Approximate values: calculated results with some random noise added.

We report the approximate r2SCAN segregation energy (from the interior of GaAs) for Sb_As at the Al₀.₂₅Ga₀.₇₅As/GaAs(001) interface (at a coverage of 1.56 × 10¹⁴ atoms cm⁻²) as 0.01 eV.
The segregation energy (from the interior of In0.5Al0.5As) that approximate r2SCAN assigns to As- or P-site Te at the In₀.₅Al₀.₅As-on-InP(001) interface (at a coverage of 1.43 × 10¹⁴ atoms cm⁻²) is -0.1 eV.
For Ga- or In-site Al at the In₀.₅Ga₀.₅As-on-InP(001) interface (at a coverage of 1.43 × 10¹⁴ atoms cm⁻²), the segregation energy (from the interior of In0.5Ga0.5As) at the approximate HSE06 level of theory is about -0.09 eV.
When C in place of Ge or Si at the interface of Si0.5Ge0.5 on Si(110) (0.6×10¹⁴ per cm²) (remark: the alloy is an ordered stand-in) is treated with approximate r2SCAN, the segregation energy (from the interior of Si) is about -0.1 eV.
At the approximate r2SCAN level, the segregation energy (from the interior of Si) for substitutional Tl on Ge or Si sites at the Si₀.₅Ge₀.₅/Si(001) interface (at a coverage of 0.84 × 10¹⁴ atoms cm⁻²) (remark: the alloy is an ordered stand-in) is -0.16 eV.
With the approximate HSE06 functional, the segregation energy (from the interior of GaAs) for H as an interstitial at the interface of AlAs on GaAs(001) (1.56×10¹⁴ per cm²) (remark: a nearly equal site gives another shift) works out to about -0.13 eV.
Modelling Mg in place of Ge or Si at the interface of Si0.5Ge0.5 on Si(110) (1.19×10¹⁴ per cm²) (remark: another sort of site lies lower; the alloy is an ordered stand-in) with approximate r2SCAN, one finds that the segregation energy (from the interior of Si0.5Ge0.5) is about -0.05 eV.
Approximate r2SCAN predicts the segregation energy (from the interior of Si0.75Ge0.25) for substitutional S on Ge or Si sites at the Si₀.₇₅Ge₀.₂₅/Si(110) interface (at a coverage of 1.19 × 10¹⁴ atoms cm⁻²) (remark: the alloy is an ordered stand-in) to be about -0.01 eV.
